Estimates for ideal, clean interfaces

surrogate r2SCAN+rVV10 run on Ca₂SnO₄(010)/CaMg₂N₂(0001) stack finished: ideal work of separation (W_sep) = 1.59 J/m²
surrogate r2SCAN+rVV10 run on Cs(100)/TbTe(100) stack finished: ideal work of separation (W_sep) = 0.49 J/m²
surrogate r2SCAN+rVV10 run on Th(100)/Na₃P(10-10) stack (remark: this method failed a lab check: work of separation) finished: ideal work of separation (W_sep) = 0.81 J/m²
surrogate r2SCAN+rVV10 run on Ti₃AlC₂(0001)/NbPd₃(001) stack finished: ideal work of separation (W_sep) = 4.74 J/m²
surrogate r2SCAN+rVV10 run on TiNiSn(100)/ZnGa₂O₄(100) stack finished: ideal work of separation (W_sep) = 2.83 J/m²
surrogate r2SCAN+rVV10 run on Pm-3m Ni3Si(100) on I4/mmm NbGa3(101) finished: ideal work of separation (W_sep) = 4.15 J/m²
surrogate r2SCAN+rVV10 run on BaO₂(001)/Cu₂CdSnS₄(001) stack finished: ideal work of separation (W_sep) = 0.52 J/m²
surrogate r2SCAN+rVV10 run on NiAl(110)/VB₂(10-12) stack finished: ideal work of separation (W_sep) = 3.53 J/m²
surrogate r2SCAN+rVV10 run on TiSi₂(001) (Fddd)/KH(100) stack (remark: this method failed a lab check: work of separation) finished: ideal work of separation (W_sep) = 0.94 J/m²
surrogate r2SCAN+rVV10 run on Te(10-10)/Cu₃VS₄(110) stack finished: ideal work of separation (W_sep) = 0.65 J/m²
surrogate r2SCAN+rVV10 run on RbDyO₂(10-14)/RuAs₂(001) stack finished: ideal work of separation (W_sep) = 0.87 J/m²
surrogate r2SCAN+rVV10 run on Pm-3m YAg(111) on Fm-3m MgS(100) (remark: this method failed a lab check: work of separation) finished: ideal work of separation (W_sep) = 0.97 J/m²